Learned estimates of DFT results (not simulated directly).

Au2Al2Sn (P63/mmc, No. 194) by ML-DFT-r2SCAN -> interband ε2 (5 eV) 4.3
Ni2CuP2 (Cmcm, No. 63) by ML-DFT-r2SCAN -> volume 12 Å³/atom